Estimates, from a fitted model

Each compound, then its ML-estimated work function [electronvolts]
SnTe₀.₇S₀.₃ [R3m, rhombohedral]: 4.63
Eu₂.₈₅Sr₀.₁₅As₂S₈: 4.79
Y₀.₆₉Mn₀.₃₁Ga₆ [Pm-3m, cubic]: 4.15
La₀.₁Sr₀.₉B₆: 2.94
TlCuP₂Se₆: 5.18
K₃AgZr₄Br₄C₄: 2.95
La₀.₈₄Ca₀.₁₆B₆: 2.63
Sr₀.₇₇La₀.₂₃B₆: 2.60
Ge₀.₉₄As₀.₀₆: 4.78
V₁.₈As₀.₂Se₃: 5.06
HoHg₃: 4.05
IrCo6: 4.81
Ce₀.₃Gd₀.₇B₆: 2.98
Si2GeS6: 5.64
Ca0.02La0.98 [P63/mmc]: 3.19
Sc₈Co₂Ge₄C₃: 3.24
CuBa₀.₅Mg₀.₅: 2.68
BaGeS: 3.11
Tb2CdGe2: 3.81
Rb₅Zn₄H₄Ge₅NO₁₇: 4.50
TbZn2Fe: 3.63
In₀.₈₉Ga₀.₁₁N: 4.78
GeO₀.₉Te₀.₁: 5.11
CaCuSeF: 4.72